formula & symmetry & system & method & remark & result \\
\hline
CaBO2(OH) & No. 14 & - & ML-r2SCAN, quasi-harmonic to first order & - & r²SCAN orientation-averaged coefficient of linear thermal expansion at 300 K 9.8 10⁻⁶/K \\
P4mm PbTiO3(100)/Cmc2_1 WP2(021) interface, lattice match 4 & - & - & ML-r2SCAN+rVV10 & this method failed a lab check & W_sep 0.94 J m-2 \\
LiInP2Se6 homobilayer & - & - & ML-r2SCAN+rVV10 & this method failed a lab check & work of separation W_sep 0.246 J m-2 \\
GaP(110) with an AuIn2 overlayer & - & - & ML-r²SCAN & - & interface energy E_int 0.92 J m-2 \\
TiTa3C & No. 6 & - & ML-r²SCAN & - & bulk modulus B 213 GPa \\
Rb4Mg3Cl10 & No. 139 & - & ML-r2SCAN+U+rVV10 & without LO-TO splitting & highest Γ-point phonon frequency 334 1/cm \\
fcc tin & - & dilute limit of Sb doping & ML-r²SCAN & - & heat of solution ΔH_sol from the pure element 0.18 eV \\
Sb(0001) on CaF2(110) (fluorite structure) & - & - & ML-r2SCAN+rVV10 with HSE06 band edges & - & electron Schottky barrier 5.30 eV \\
Cr3Ti/a-HfO2 interface, interfacial oxygen 7 nm⁻² & - & - & ML-r²SCAN & a learned potential made the glass; this method failed a lab check & EWF 4.18 eV \\
Dy2ZrSn3IrAu2 & P-4m2 & - & ML-GGA-PBEsol & - & electrical resistivity at 300 K 52 micro-ohm cm \\
SmZn4Pb2(130) & No. 65 & - & ML-r²SCAN & - & surface energy γ 0.55 J m-2 \\
Bi2LuCu3O8 & No. 2 & at a temperature of 300 K & ML-r2SCAN+U & - & lattice thermal conductivity κl in the absence of isotopic disorder 3.10 W m-1 K-1 \\
Ca2Si3O8 & P21/c & (102) surface, from the bulk band edges & ML-r²SCAN & - & ionisation energy 6.42 eV \\
TiWMoMn & No. 216 & - & ML-r²SCAN & - & Drude plasma frequency 5.36 eV \\
amorphous silicon lanthanum scandium oxynitride (La/(Si+La+Sc) = 0.18, Sc/(Si+La+Sc) = 0.11, N/(N+O) = 0.09) & - & - & ML-r²SCAN & a learned potential made the glass & per-atom formation energy -2.95 eV atom⁻¹ \\
Fd-3m Bi2Ir2O7(100)/P4_2/mnm MgSb2O6(001) interface & - & - & ML-r2SCAN+rVV10 & this method failed a lab check & W_sep 1.78 J m-2 \\
Pm-3m AuZn(110)/P-3m1 HfS2(0001) interface & - & - & ML-r2SCAN+rVV10 & this method failed a lab check & W_sep 0.47 J m-2 \\
Ta2Mo3S11(01-1) & No. 2 & from the bulk band edges & ML-HSE & - & ionisation energy 5.87 eV \\
Ho6InGa(212) & No. 128 & - & ML-r²SCAN & - & surface energy γ 1.15 J m-2 \\
SrNiGe(001) & No. 129 & - & an ML model of the study of adsorption in HSE06 (starting from r2SCAN+rVV10's structures) & - & CO adsorption energy (HSE06) -0.74 eV \\
Sr2CuInO4 & P21/c & - & ML-r²SCAN & - & predicted band-gap energy 1.74 eV \\
Pnnm FeP2(010)/F-43m ZnTe(110) interface & - & - & ML-r2SCAN+rVV10 & this method failed a lab check & W_sep 0.71 J m-2 \\
YScS & P3m1 & - & ML-r²SCAN & - & predicted band-gap energy 0.00 eV \\
CuAu(101) coating on NbB(111) & - & - & ML-r2SCAN+rVV10 & this method failed a lab check & W_sep 3.16 J m-2 \\